According to an ML model of the study of adsorption in HSE06+D4 (starting from r²SCAN+rVV10's structures), the ScTi<sub>2</sub>Si<sub>6</sub> (010) surface [Cmcm] has an adsorption energy of O by HSE06+D4 of -0.73 eV.
According to ML-DFT (r2SCAN), RbAlF4 [P-1] has a mean electron mass of 0.54 electron masses.